To the reader: each result here is what a machine-learned model estimates the named functional would give, not a calculation or measurement. Some random noise has been added.

Question: For boron at an interstitial site adjacent to a substitutional lanthanum atom in α-germanium, what is the pairing energy (neutral defects, positive means attraction) in estimated hybrid DFT (HSE06)? Answer: 2.60 eV.
Evaluating the relaxed work of adhesion for the interface between K (110) and MgO (110) containing 7.1e14 H atoms per square centimetre (remark: not checked against measurements) with estimated DFT (r2SCAN) gives 1.36 J m-2.
Using estimated DFT (r2SCAN), we find that the work of separation after relaxation for In (101) bonded to tetragonal zirconia-structured HfO2 (101) with Mg impurities at 9.8e14 cm⁻² in between (remark: not checked against measurements) is about 1.16 J m-2.
The estimated hybrid DFT (HSE06) E_bind (neutral defects, isolated defects minus complex) for Te on O's site next to interstitial W in anatase TiO2 (I41/amd) is about 0.27 eV.
The value we adopt for the estimated hybrid DFT (HSE06) pairing energy for neutral pair from neutral constituents (positive if bound) of the boron-nitrogen pair (B_i–N_O) in theta-Al2O3 is about 6.09 eV.
For an interface holding 7.7e14 atoms/cm² of Cl between Ta (110) and LiYF4 (101) (remark: not checked against measurements), the work of adhesion (energy per area to part the interface into relaxed surfaces, leaving the impurity where the energy is lower) expected from estimated DFT (r2SCAN) is 0.1 J m-2.
For a Cr–Na defect pair (Cr(W)–Na(i)) in tungstenite (tungsten disulfide) (P6_3/mmc, #194), the estimated hybrid DFT (HSE06) binding energy (positive if they attract) (between neutral defects) is 1.21 eV.
Turning to a vacant site bordered by two Ga in substitutional positions in Ge after capturing one Pd atom in an interstitial position, the estimated hybrid DFT (HSE06) interstitial binding energy (relative to the existing neutral cluster and a distant neutral interstitial, positive if bound) amounts to 3.1 eV.
Our estimated DFT (r2SCAN) estimate of the relaxed separation work for Ti5Si3 (10-10) coated with W (110), with 5.3e14 atoms/cm² of Cl at the boundary (remark: not checked against measurements) is 0.33 J m-2.
At the estimated hybrid DFT (HSE06) level, the association energy for neutral pair from neutral constituents (energy cost of separating the pair) for the Vac_C–Re_Si pair in 4H-SiC is 3.2 eV.
